# A fitted model's guesses for known or invented materials (not first-principles results)

[ML-r2SCAN+U] TaVO5 (C2, no. 5): estimated Eg = 2.53 eV
[ML-r2SCAN] Rh7Au5Mg10 (Amm2): estimated Eg = 0.00 eV